Estimated by a model fitted to DFT

| compound | system | method | remark | result |
|---|---|---|---|---|
| cubic In2O3 | interstitial N immediately neighbouring one Re atom in place of a host In atom | ML-HSE06 | shallow levels aren't counted | energy of the +2/+1 transition above the valence band top 2.21 eV |
| monoclinic ZrO2 | W on the Zr sublattice in the first coordination shell of the S_O substitutional defect | ML-HSE06 | shallow levels aren't counted | transition level above valence band (+8/+6) 0.64 eV |